crystal; symmetry; functional; mean atomic volume [Å³/atom]
monoclinic MnSrSi₄O₁₀; P2₁, monoclinic; ML-r²SCAN+U+rVV10; 13.3
hexagonal BiPd; P6₃/mmc, hexagonal; ML-r²SCAN+rVV10; 22.4
hexagonal PbSr₂O₃; P6₃cm, hexagonal; ML-r²SCAN; 19.0
cubic RhLiGe; F-43m, cubic; ML-r²SCAN; 14.9
Zn2LiP; Pca21; ML-r²SCAN+rVV10; 15.3
rhombohedral Ti₇Li₃Ag₂₁BO₃₂; R3, rhombohedral; ML-r²SCAN; 12.5
Ti4Au15Sb; R-3m; ML-r²SCAN; 17.6
Hf3Ge2MgO12; C2/c; ML-r²SCAN; 10.8
orthorhombic HgBiKTe₃; Cmcm, orthorhombic; ML-r²SCAN+rVV10; 34.7
tetragonal Pd₄Sb₃; I4/mmm, tetragonal; ML-r²SCAN; 19.3
tetragonal Sn₃InZn₈La₂₀; I4/mcm, tetragonal; ML-r²SCAN; 30.9
Ra5Ti4Ge(BO3)10; C2/c; ML-r²SCAN+rVV10; 11.9
orthorhombic Mo₂GeTeO₈; Cmmm, orthorhombic; ML-HSE06; 11.4
hexagonal Co₃In₂NbAsN₃; P-62m, hexagonal; ML-r²SCAN+rVV10; 13.2
InAuTe5; R3m; ML-r²SCAN+rVV10; 29.9
CaCoB; Cmce; ML-r²SCAN; 16.0